ML-DFT-r2SCAN gives Ru5WV4 in P4/mmm, No. 123 an ε_2 at 0.75 eV excluding the intraband (Drude) term of 54.
ML-DFT-r2SCAN gives La5Y4Sb3Pd12Au13 in R-3m, No. 166 an ε_2 at 0.75 eV excluding the intraband (Drude) term of 47.4.
ML-DFT-r2SCAN predicts that Au2RhHf6 in P-62m, No. 189 has an ε_2 at 0.75 eV excluding the intraband (Drude) term of 49.5.
ML-DFT-r2SCAN predicts that LaAlIrGe2 in I-4m2 has an ε_2 at 0.75 eV excluding the intraband (Drude) term of 27.5.
ML-DFT-r2SCAN gives Rh5VHf6 in Pmmn, No. 59 an ε_2 at 0.75 eV excluding the intraband (Drude) term of 53.
ML-DFT-r2SCAN predicts that SrIn8GePt3 in Pbam, No. 55 has an ε_2 at 0.75 eV excluding the intraband (Drude) term of 51.
ML-DFT-r2SCAN predicts that Al3Ti12Sb in Pmmm, No. 47 has an ε_2 at 0.75 eV excluding the intraband (Drude) term of 50.0.
ML-DFT-r2SCAN predicts that Sn4Cu2Ir3 in C2/m, No. 12 has an ε_2 at 0.75 eV excluding the intraband (Drude) term of 35.0.